triclinic Sr₂In₃Sb₂Ru₁₃ [#1] | ML-r²SCAN+rVV10 | bulk elastic modulus 127 GPa
tetragonal Be₂Zn₃Si₃ [#123] | ML-DFT-PBEsol | bulk elastic modulus 88 GPa
Ti3CuAu2C [Fd-3m] | ML-DFT-r2SCAN | bulk elastic modulus 171 GPa
rhombohedral HfMn₂GeO₆ [#146] | ML-r²SCAN+U | bulk elastic modulus 187 GPa
tetragonal C₃Cu₂Te [#123] | ML-DFT-r2SCAN | bulk elastic modulus 77 GPa
tetragonal MoFe₄Sm₂O₁₂ [#107] | ML-r²SCAN+U+rVV10 | bulk elastic modulus 156 GPa
K2Ag2US4 [C2/m] | ML-DFT-r2SCAN | bulk elastic modulus 35.5 GPa
tetragonal SnNb₅Ti₂Zr₂ [#123] | ML-DFT-PBEsol | bulk elastic modulus 139 GPa
orthorhombic HgCa₂SeS₂ [#36] | ML-r²SCAN+rVV10 | bulk elastic modulus 45.4 GPa
rhombohedral Zr₃CsAs₄ [#166] | ML-r²SCAN+rVV10 | bulk elastic modulus 67 GPa
tetragonal TiMgAg₂S₄ [#82] | ML-DFT-r2SCAN | bulk elastic modulus 61 GPa
rhombohedral AgHf₂Sb₃ [#166] | ML-DFT-r2SCAN | bulk elastic modulus 87 GPa